## LaMnRuO (P4/nmm)
ML-DFT-HSE06 results
formation energy: -1.48 eV/atom